Learned estimates of DFT results for known or invented materials (not calculations)

With ML-RPBE, we obtain for the (111) face of Rb₈O₃Cl₂ (space group C2/m, No. 12) an adsorption energy of S by RPBE of -1.22 eV.
Calculations on the (112) face of LaCo₂As₂ (space group P4/nmm, No. 129) with ML-BEEF-vdW, on RPBE's structures yield an adsorption energy of H by BEEF-vdW of -0.46 eV.
With ML-RPBE, we obtain for the (101) face of DyRuNb (space group Pnma, No. 62) an adsorption energy of N by RPBE of -1.81 eV.
With ML-RPBE, we obtain for the (110) surface of CoBi (space group Pm-3m) an adsorption energy of C by RPBE of 2.79 eV.
Calculations on the (010) face of HgZn₁₇PdY₁₈ (space group Pmn2₁, No. 31) with an ML model of the study of adsorption in HSE06 (starting from r²SCAN's structures) yield an adsorption energy of S by HSE06 of -3.39 eV.
With ML-r²SCAN, we obtain for the (100) face of Nb₁₀Sn₃Zn₃ (space group Fmm2, No. 42) an adsorption energy of H by r2SCAN of -1.17 eV.
With an ML model of the study of adsorption in HSE06+D4 (starting from r²SCAN's structures), we obtain for the (111) face of ZrIrGa₄ (space group Cmcm, No. 63) an adsorption energy of O by HSE06+D4 of -1.10 eV.
With ML-RPBE, we obtain for the (001) surface of W2C (space group I4/mcm) an adsorption energy of OH by RPBE of -0.96 eV.
With an ML model of the study of adsorption in HSE06 (starting from r²SCAN's structures), we obtain for the (110) surface of Pd2F2Be3 (space group I4/mmm) an adsorption energy of O by HSE06 of -0.12 eV.
With ML-RPBE, we obtain for the (01-12) surface of Tb2Rh3Ge (space group R-3m) an adsorption energy of O by RPBE of -1.19 eV.
Calculations on the (331) face of Sr₂TiReO₆ (space group Fm3̄m, No. 225) with ML-RPBE yield an adsorption energy of N by RPBE of -0.14 eV.
Calculations on the (102) surface of Mg8ZnN6 (space group Fmmm) with ML-RPBE yield an adsorption energy of H by RPBE of -0.74 eV.
Calculations on the (100) face of Bi₂S₃ (space group Pnma, No. 62) with ML-RPBE yield an adsorption energy of OH by RPBE of 1.27 eV.
Calculations on the (100) face of ZnLu₂O₄ (space group Fd3̄m, No. 227) with an ML model of the study of adsorption in HSE06 (starting from r²SCAN's structures) yield an adsorption energy of CO by HSE06 of -0.53 eV.
Calculations on the (100) face of PdBiAs (space group P2₁3, No. 198) with ML-RPBE yield an adsorption energy of H by RPBE of 0.26 eV.
Calculations on the (001) face of In₃₂PbBi₃₀O (space group Cm, No. 8) with ML-BEEF-vdW, on RPBE's structures yield an adsorption energy of H by BEEF-vdW of -0.18 eV.
With an ML model of the study of adsorption in HSE06 (starting from r²SCAN's structures), we obtain for the (100) surface of BaRu2Te2 (space group I4/mmm) an adsorption energy of H by HSE06 of -0.57 eV.
Calculations on the (211) face of CuPt₃ (space group Pm3̄m, No. 221) with ML-RPBE yield an adsorption energy of CO by RPBE of -1.61 eV.
Calculations on the (100) surface of La8CoRh2 (space group C2/m) with ML-RPBE yield an adsorption energy of CO by RPBE of -2.00 eV.
Calculations on the (100) surface of Ti3Sn (space group Pm-3n) with ML-r²SCAN yield an adsorption energy of H by r2SCAN of -1.22 eV.
Calculations on the (110) face of Pb₃ZnTe₄ (space group P4/mmm, No. 123) with an ML model of the study of adsorption in HSE06 (starting from r²SCAN's structures) yield an adsorption energy of C by HSE06 of 4.80 eV.
Calculations on the (201̄) face of Fe₃Si₂Ir₂Ru (space group C2/m, No. 12) with an ML model of the study of adsorption in HSE06+D4 (starting from r²SCAN's structures) yield an adsorption energy of N by HSE06+D4 of -0.26 eV.
Calculations on the (001) face of Ca₂MgZn₃P₄ (space group P2₁/m, No. 11) with ML-RPBE yield an adsorption energy of COOH by RPBE of -0.13 eV.
With ML-RPBE, we obtain for the (0001) face of Fe₂Ni₃ (space group R3̄m, No. 166) an adsorption energy of OH by RPBE of 0.16 eV.